Estimates from a network trained on simulations (not calculations)

With ML-GGA-PBEsol, we obtain for La<sub>2</sub>AgAl (P4/mmm) a B<sub>0</sub> of 55 GPa.
With ML-HSE, we obtain for RbSbAl2O6 (Cc) an estimated band gap of 5.12 eV.
With ML-r2SCAN with HSE06 band edges, we obtain for β-Ga<sub>2</sub>O<sub>3</sub>(-201) contacted by Ir<sub>2</sub>P (remark: this method failed a lab check) an electron Schottky barrier of 0.54 eV.
Calculations on Ti4CAs2 (Pbam) with ML-r²SCAN yield a rigidity modulus of 85 GPa.